Estimates from a network trained on simulations for materials that may not exist

ML-r²SCAN+rVV10 with HSE06 band edges run on ordered In2Ga2SiSb2Te0.5S0.5 (space group I-42m), substitutional Gd on the Ga site (Gd_{Ga}), in the growth that favours it most (remark: further charges may be stable) finished: midgap formation energy = 2.02 eV
ML-r²SCAN+rVV10 run on amorphous Ti54Sn35W11 oxide (remark: a learned potential made the glass) finished: density = 5.28 g/cc
ML-HSE06 hybrid DFT run on amorphous gallium-selenium-sulfur (33 at.% Ga, 49 at.% Se and 18 at.% S) (remark: a learned potential made the glass) finished: estimated bandgap energy with band tails omitted = 2.37 eV
ML-r2SCAN meta-GGA run on (11-20)-oriented Nb2W3Mo4 surface (space group P-3m1) finished: electron work function = 4.58 eV
ML-r2SCAN meta-GGA run on HfMn3Rh4 (space group Fmm2) finished: shear modulus of elasticity = 78 GPa
an ML model of the study of adsorption in HSE06 (starting from r²SCAN's structures) run on (0 1 0)-oriented CuAu6Zn2 surface (space group Fmmm) finished: oxygen adsorption energy calculated with the HSE06 hybrid functional = 2.33 eV
ML-r2SCAN meta-GGA run on (0 2 1)-oriented SrAcAl3O7 surface (space group Cmm2) finished: surface energy σ = 1.41 J m-2
an ML model of the study of adsorption in HSE06 (starting from r²SCAN's structures) run on LaFe2Ge2 (space group I4/mmm), (103) surface finished: oxygen adsorption energy calculated with the HSE06 hybrid functional = -0.55 eV
ML-HSE06 hybrid DFT run on (1 1 0)-oriented chalcopyrite BeGeN2 surface, from the bulk band edges finished: ionization potential (IP) = 7.01 eV
ML-r²SCAN+rVV10 run on cubic ThP(100) deposited on tetragonal Ba2SnO4(001) (remark: this method failed a lab check) finished: interfacial work of separation = 0.89 J m-2
ML-r²SCAN+rVV10 with HSE06 band edges run on Fm-3m BaTe(100) on P41212 TeO2(100) finished: valence band lineup (BaTe measured from TeO2) = 2.09 eV
ML-r²SCAN with HSE06's shift run on a-La14.8Hf14.8Sr9.3O61.1 (remark: a learned potential made the glass; this method failed a lab check) finished: estimated Tauc optical gap = 5.26 eV
ML-HSE06+SOC run on junction between SiGe (Ge content 3.125%) and SiGe (Ge content 43.75%) on a (110) Si0.65625Ge0.34375 substrate (remark: this method failed a lab check) finished: valence band lineup (Si0.96875Ge0.03125 measured from Si0.5625Ge0.4375) = -0.28 eV
ML-r²SCAN+rVV10 run on (2 1 0)-oriented CaSnSSe surface (space group P4/mmm) finished: surface energy σ = 0.52 J m-2
ML-r2SCAN meta-GGA run on (1 1 1)-oriented Ir7Ca2Pd surface (space group Cmcm) finished: surface energy σ = 1.87 J m-2
ML-r²SCAN+rVV10 run on film of CuPd(110) on Nb2O5(100) (remark: this method failed a lab check) finished: interfacial work of separation = 1.05 J m-2
ML-r²SCAN+rVV10 run on Sb (space group R-3m), dilute Ni impurity finished: solution enthalpy referenced to the pure solute element = 0.98 eV
ML-r2SCAN meta-GGA run on KBiS2 (space group Pnma) finished: ion-clamped dielectric constant = 6.22
ML-r2SCAN meta-GGA run on (0001)-oriented LaPt2Zn surface (space group R-3m) finished: surface energy σ = 1.23 J m-2
ML-r2SCAN meta-GGA run on ordered Ta2Cd2Mo0.5W6.5 (space group Fddd) finished: E_form = 0.07 eV per atom
ML-r²SCAN and r²SCAN+rVV10 run on AgZnAsS3 (space group Pc) finished: low-frequency dielectric constant = 10.4
ML-HSE06 hybrid DFT run on C8H9N3O (space group P-1) finished: estimated VBM–CBM gap = 3.92 eV
ML-r²SCAN+rVV10 with HSE06 band edges run on hexagonal Zr3Al3C5(0001)/cubic Si(100) interface (remark: this method failed a lab check) finished: n-type Schottky barrier height = 0.65 eV
ML-HSE06, on the structure from r²SCAN run on La3YO6 (space group R-3) finished: ion-clamped dielectric constant from the HSE06 hybrid functional = 3.71